# A fitted model's guesses for known or invented materials

- Ca3Mg4Sn3Te7O34 [P1]: ML-r2SCAN static permittivity 11.9
- Ba3(BO3)Sb [P6_3/mmc]: ML-r2SCAN static permittivity 13.6
- Gd2Ge(SO4)2(TeO3)2 [P-1]: ML-r2SCAN+U and PBEsol+U static permittivity 9.6
- Ba3SrSi2O8 [P-3m1]: ML-r2SCAN and PBEsol+U static permittivity 19.3
- Ti2MnNi4P3O17 [Cc]: ML-PBEsol+U static permittivity 13.3
- Li4Ca3Si2N6 [C2/m]: ML-r2SCAN static permittivity 18.7
- YZn(CN2)N [R3m]: ML-r2SCAN static permittivity 13.0
- Li3O2 [P6_3/m]: ML-r2SCAN and HSE06 static permittivity 7.3
- yttrium niobate (YNbO4) [C2/m]: ML-r2SCANh static permittivity 14.8
- Y6CuW6O25 [Pmm2]: ML-r2SCAN+U+rVV10 and HSE06 static permittivity 22.3
- DySI [Pmmn]: ML-r2SCAN and r2SCAN+rVV10 static permittivity 9.3
- Zn2Ge2AsN3 [C2]: ML-r2SCAN static permittivity 11.8
- Sr3InGe3Se3O6 [C2/c]: ML-r2SCAN and r2SCAN+rVV10 static permittivity 11.4
- CuMnF6 [R-3]: ML-r2SCAN+U and HSE06 static permittivity 6.36
- Sr3CoNi2Mo2O12 [P2_1/c]: ML-r2SCAN static permittivity 20.8
- V2Ti2O7 [P-1]: ML-r2SCAN+U and HSE06 static permittivity 22.2
- Cs2Ni(CN)4 [I4/mcm]: ML-r2SCAN static permittivity 5.31
- Y3Bi3Sb2Te12 [Pm]: ML-r2SCAN and r2SCAN+rVV10 static permittivity 37.4
- KAg7Mn2O6 [C2/m]: ML-r2SCAN and HSE06 static permittivity 10.6
- LaY2W6N3O18 [P-1]: ML-r2SCAN, with HSE06's ε∞ static permittivity 14.6
- LiMn2O3 [P1]: ML-r2SCAN+U and HSE06 static permittivity 16.2
- SrCa3Sn2 [Pmc2_1]: ML-r2SCAN static permittivity 23.8
- Be2NiAl2GeO8 [P2_1/c]: ML-r2SCAN+U and HSE06 static permittivity 8.8
- AgCd2AlSe4 [I-42m]: ML-r2SCAN and r2SCAN+rVV10 static permittivity 9.2
- Sr3CaZn3Cd2Cl18 [P-42_1c]: ML-r2SCAN static permittivity 8.1
- K2Tl3RuCl9 [P4/mmm]: ML-r2SCAN+rVV10 and HSE06 static permittivity 12.3
- ScMnAsO [P4/nmm]: ML-r2SCAN, with HSE06's ε∞ static permittivity 26.0
- BaMo7P6O31 [P3]: ML-r2SCAN+U and HSE06 static permittivity 9.7
- Sr2ZnHfS5 [Cmc2_1]: ML-r2SCAN static permittivity 22.4
- CsBiPdO3 [C2/m]: ML-r2SCAN static permittivity 11.0
- manganese orthogermanate (Mn2GeO4) [P-42m]: ML-r2SCAN static permittivity 8.4
- Ba6Sr4Sb5Rh5O30 [Fm-3m]: ML-r2SCANh static permittivity 16.7